Approximate values: calculated results with some random noise added.

Method: approximate r2SCAN; property: work of separation with slabs frozen at the interface geometry; structure: largely disordered Lu deposited on amorphous ZrO2, with 7 O/nm² at the interface (remark: a learned potential made the glass); value: about 5.3 J/m2.
Within the approximate r2SCAN approximation, the work of separation with slabs frozen at the interface geometry for crystalline ReW deposited on amorphous HfO2, with 4.5 O/nm² at the interface (remark: a learned potential made the glass) takes the value about 3.83 J/m2.
The approximate r²SCAN+rVV10 value of the unrelaxed interfacial cleavage energy for monolayer h-BN on NbC(100) is 0.8 J/m2.
Here the work of separation with slabs frozen at the interface geometry for crystalline NbC on amorphous ZrO2 (remark: a learned potential made the glass) is given by approximate r2SCAN as 1.6 J/m2.
Within the approximate r2SCAN approximation, the work of separation with slabs frozen at the interface geometry for crystalline Mo3ScN4 deposited on amorphous Al2O3, with 7 O/nm² at the interface (remark: a learned potential made the glass) takes the value 2.48 J/m2.
